Machine-learning estimates, not calculations

When a trimolybdenum silicide (100)/YbHg(100) stack is calculated with ML-r2SCAN+rVV10, the interface separation energy is 2.7 J/m².

When Pt(001) on LaPO4(001) (monazite structure) is calculated with ML-r2SCAN+rVV10 (remark: this method failed a lab check: a work of adhesion's change between two substrates), the work of interfacial separation per unit area is 0.9 J/m².

When Immm Sr2PdO3(001) on P-3m1 BaMg2As2(10-11) is calculated with ML-r2SCAN+rVV10, the interface separation energy is 0.8 J/m².

When a KTbS2(0001)/bismuth oxyselenide (112) stack is calculated with ML-r2SCAN+rVV10, the interface separation energy is 0.5 J/m².

When a ZrRu(111)/thorium(111) stack is calculated with ML-r2SCAN+rVV10, the interface separation energy is 3.9 J/m².

We ran ML-r2SCAN+rVV10 on a bismuth(0001)/hafnium diboride (0001) stack and found that its interface separation energy is 2.1 J/m².

We ran ML-r2SCAN+rVV10 on a monoclinic gallium oxide (100)/Sr3Sn2O7(100) stack and found that its interface separation energy is 0.9 J/m².

When a bismuth(01-12)/δ-NbN(100) stack is calculated with ML-r2SCAN+rVV10, the interface separation energy is 1 J/m².